Estimates for ideal, clean interfaces

Pt (111)/HfSi2 (010) junction by surrogate r2SCAN+rVV10 -> interface separation energy 4.93 J m-2
AlInAs2 (100) [zincblende (110)]/InSb (110) junction by surrogate r2SCAN+rVV10 -> interface separation energy 0.63 J m-2
Li (110)/Pt (100) junction by surrogate r2SCAN+rVV10 -> interface separation energy 4.2 J m-2
P63/mcm Zr5Si3(0001) on P63/mcm Sc5Ge3(0001) by surrogate r2SCAN+rVV10 -> interface separation energy 3.56 J m-2
hexagonal La (0001)/VIr3 (110) junction by surrogate r2SCAN+rVV10 -> interface separation energy 4.44 J m-2
ZnSnSb2 (110)/ZrCoBi (110) junction by surrogate r2SCAN+rVV10 -> interface separation energy 2.08 J m-2
Cmce BaB2Se6(001) on Fm-3m NaCl(110) by surrogate r2SCAN+rVV10 -> interface separation energy 0.24 J m-2
Cu (100)/NaHF2 (01-12) junction by surrogate r2SCAN+rVV10 (remark: this method failed a lab check: work of separation) -> interface separation energy 0.37 J m-2